Properties predicted by machine learning for materials that may not exist

ML-HSE06 with spin–orbit coupling run on Hg0.25Zn0.25Mg0.5S/AlAs0.875Sb0.125 interface, (001) orientation, at the in-plane lattice constant of Si0.5Ge0.5 (remark: this method failed a lab check) finished: valence band offset (Hg0.25Zn0.25Mg0.5S relative to AlAs0.875Sb0.125) = -1.6 eV
ML-HSE06 with spin–orbit coupling run on GaAs0.375Sb0.625/In0.4375Al0.5625As interface, (001) orientation, at the in-plane lattice constant of In0.75Al0.25As (remark: this method failed a lab check) finished: valence band offset (GaAs0.375Sb0.625 relative to In0.4375Al0.5625As) = 0.7 eV
ML-HSE06 with spin–orbit coupling run on In0.0625Ga0.9375As/gallium arsenide interface, (001) orientation, at the in-plane lattice constant of AlP (remark: this method failed a lab check) finished: valence band offset (In0.0625Ga0.9375As relative to GaAs) = 0.0 eV
ML-HSE06 with spin–orbit coupling run on Zn0.8125Mg0.1875Se/Al0.875Ga0.125As interface, (001) orientation, at the in-plane lattice constant of GaAs (remark: this method failed a lab check) finished: valence band offset (Zn0.8125Mg0.1875Se relative to Al0.875Ga0.125As) = -0.7 eV
ML-HSE06 with spin–orbit coupling run on GaAs0.125P0.875/Al0.875Ga0.125As interface, (001) orientation, at the in-plane lattice constant of Al0.875Ga0.125As (remark: this method failed a lab check) finished: valence band offset (GaAs0.125P0.875 relative to Al0.875Ga0.125As) = 0.3 eV
ML-HSE06 with spin–orbit coupling run on aluminum antimonide/In0.9375Ga0.0625As0.25P0.75 interface, (001) orientation, at the in-plane lattice constant of InAs (remark: this method failed a lab check) finished: valence band offset (AlSb relative to In0.9375Ga0.0625As0.25P0.75) = 0.4 eV
ML-HSE06 with spin–orbit coupling run on GaP0.1875Sb0.8125/In0.4375Al0.5625As interface, (001) orientation, at the in-plane lattice constant of GaP (remark: this method failed a lab check) finished: valence band offset (GaP0.1875Sb0.8125 relative to In0.4375Al0.5625As) = 1.1 eV
ML-HSE06 with spin–orbit coupling run on indium phosphide/In0.8125Ga0.1875P interface, (110) orientation, at the in-plane lattice constant of GaP (remark: this method failed a lab check) finished: valence band offset (InP relative to In0.8125Ga0.1875P) = 0.1 eV
ML-HSE06 with spin–orbit coupling run on InAs0.9375Sb0.0625/GaAs0.25Sb0.75 interface, (001) orientation, at the in-plane lattice constant of AlSb (remark: this method failed a lab check) finished: valence band offset (InAs0.9375Sb0.0625 relative to GaAs0.25Sb0.75) = -0.5 eV
ML-HSE06 with spin–orbit coupling run on In0.5625Ga0.4375As/In0.25Al0.75As interface, (001) orientation, at the in-plane lattice constant of InAs (remark: this method failed a lab check) finished: valence band offset (In0.5625Ga0.4375As relative to In0.25Al0.75As) = 0.3 eV
ML-HSE06 with spin–orbit coupling run on gallium antimonide/Al0.125Ga0.875Sb interface, (001) orientation, at the in-plane lattice constant of In0.875Ga0.125As (remark: this method failed a lab check) finished: valence band offset (GaSb relative to Al0.125Ga0.875Sb) = 0.1 eV
ML-HSE06 with spin–orbit coupling run on indium arsenide/Cd0.3125Mg0.6875Se0.625Te0.375 interface, (001) orientation, at the in-plane lattice constant of GaSb (remark: this method failed a lab check) finished: valence band offset (InAs relative to Cd0.3125Mg0.6875Se0.625Te0.375) = 0.8 eV
ML-HSE06 with spin–orbit coupling run on In0.75Ga0.25P/Ge on GaAs(110) (remark: this method failed a lab check) finished: valence band offset (In0.75Ga0.25P relative to Ge) = -0.9 eV
ML-HSE06 with spin–orbit coupling run on gallium phosphide/gallium arsenide interface, (001) orientation, at the in-plane lattice constant of GaAs (remark: this method failed a lab check) finished: valence band offset (GaP relative to GaAs) = -0.3 eV
ML-HSE06 with spin–orbit coupling run on In0.1875Ga0.8125P/GaAs0.5625P0.4375 interface, (001) orientation, at the in-plane lattice constant of GaSb (remark: this method failed a lab check) finished: valence band offset (In0.1875Ga0.8125P relative to GaAs0.5625P0.4375) = -0.2 eV
ML-HSE06 with spin–orbit coupling run on Al0.1875Ga0.8125Sb/Al0.6875Ga0.3125Sb interface, (001) orientation, at the in-plane lattice constant of InAs (remark: this method failed a lab check) finished: valence band offset (Al0.1875Ga0.8125Sb relative to Al0.6875Ga0.3125Sb) = 0.2 eV
ML-HSE06 with spin–orbit coupling run on GaAs0.1875Sb0.8125/Al0.25Ga0.75P interface, (001) orientation, at the in-plane lattice constant of Al0.9375Ga0.0625As (remark: this method failed a lab check) finished: valence band offset (GaAs0.1875Sb0.8125 relative to Al0.25Ga0.75P) = 1.4 eV
ML-HSE06 with spin–orbit coupling run on InP/Al0.5625Ga0.4375Sb on InP(001) (remark: this method failed a lab check) finished: valence band offset (InP relative to Al0.5625Ga0.4375Sb) = -1.1 eV
ML-HSE06 with spin–orbit coupling run on Al0.4375Ga0.5625P0.6875Sb0.3125/In0.375Al0.625As0.875P0.125 interface, (001) orientation, at the in-plane lattice constant of In0.875Al0.125P (remark: this method failed a lab check) finished: valence band offset (Al0.4375Ga0.5625P0.6875Sb0.3125 relative to In0.375Al0.625As0.875P0.125) = 0.4 eV
ML-HSE06 with spin–orbit coupling run on In0.5Al0.5As0.5625P0.4375/In0.4375Al0.5625As interface, (001) orientation, at the in-plane lattice constant of InP (remark: this method failed a lab check) finished: valence band offset (In0.5Al0.5As0.5625P0.4375 relative to In0.4375Al0.5625As) = -0.1 eV
ML-HSE06 with spin–orbit coupling run on magnesium sulfide/In0.5Al0.5As0.4375Sb0.5625 interface, (001) orientation, at the in-plane lattice constant of Si (remark: this method failed a lab check) finished: valence band offset (MgS relative to In0.5Al0.5As0.4375Sb0.5625) = -2.5 eV
ML-HSE06 with spin–orbit coupling run on MgS0.25Se0.75/Zn0.4375Cd0.5625S0.6875Te0.3125 interface, (001) orientation, at the in-plane lattice constant of GaAs0.8125Sb0.1875 (remark: this method failed a lab check) finished: valence band offset (MgS0.25Se0.75 relative to Zn0.4375Cd0.5625S0.6875Te0.3125) = -1.3 eV
ML-HSE06 with spin–orbit coupling run on Al0.4375Ga0.5625As/In0.75Al0.25As interface, (001) orientation, at the in-plane lattice constant of InAs (remark: this method failed a lab check) finished: valence band offset (Al0.4375Ga0.5625As relative to In0.75Al0.25As) = 0.2 eV
ML-HSE06 with spin–orbit coupling run on Si0.4375Ge0.5625/Si0.96875Sn0.03125 interface, (110) orientation, at the in-plane lattice constant of GaAs (remark: this method failed a lab check) finished: valence band offset (Si0.4375Ge0.5625 relative to Si0.96875Sn0.03125) = 0.3 eV
ML-HSE06 with spin–orbit coupling run on In0.3125Ga0.6875As/Al0.3125Ga0.6875As0.6875Sb0.3125 on In0.6875Ga0.3125As(001) (remark: this method failed a lab check) finished: valence band offset (In0.3125Ga0.6875As relative to Al0.3125Ga0.6875As0.6875Sb0.3125) = -0.1 eV
ML-HSE06 with spin–orbit coupling run on Ge/In0.0625Al0.8125Ga0.125As on GaAs(001) (remark: this method failed a lab check) finished: valence band offset (Ge relative to In0.0625Al0.8125Ga0.125As) = 1.1 eV
ML-HSE06 with spin–orbit coupling run on In0.25Al0.125Ga0.625As/In0.3125Al0.6875P interface, (001) orientation, at the in-plane lattice constant of In0.75Ga0.25P (remark: this method failed a lab check) finished: valence band offset (In0.25Al0.125Ga0.625As relative to In0.3125Al0.6875P) = 0.6 eV
ML-HSE06 with spin–orbit coupling run on GaAs0.9375Sb0.0625/In0.0625Ga0.9375As0.4375P0.5625 interface, (001) orientation, at the in-plane lattice constant of GaAs (remark: this method failed a lab check) finished: valence band offset (GaAs0.9375Sb0.0625 relative to In0.0625Ga0.9375As0.4375P0.5625) = 0.3 eV
ML-HSE06 with spin–orbit coupling run on In0.1875Ga0.8125As0.75Sb0.25/In0.125Al0.875P interface, (001) orientation, at the in-plane lattice constant of GaAs (remark: this method failed a lab check) finished: valence band offset (In0.1875Ga0.8125As0.75Sb0.25 relative to In0.125Al0.875P) = 1.3 eV
ML-HSE06 with spin–orbit coupling run on GaAs0.25Sb0.75/In0.125Al0.875As on In0.5Al0.5As(001) (remark: this method failed a lab check) finished: valence band offset (GaAs0.25Sb0.75 relative to In0.125Al0.875As) = 1.0 eV
ML-HSE06 with spin–orbit coupling run on In0.4375Al0.5625As/In0.875Ga0.125As interface, (110) orientation, at the in-plane lattice constant of GaAs0.5P0.5 (remark: this method failed a lab check) finished: valence band offset (In0.4375Al0.5625As relative to In0.875Ga0.125As) = -0.5 eV
ML-HSE06 with spin–orbit coupling run on GaAs0.9375P0.0625/In0.4375Ga0.5625As0.9375P0.0625 interface, (001) orientation, at the in-plane lattice constant of In0.3125Ga0.6875P (remark: this method failed a lab check) finished: valence band offset (GaAs0.9375P0.0625 relative to In0.4375Ga0.5625As0.9375P0.0625) = -0.2 eV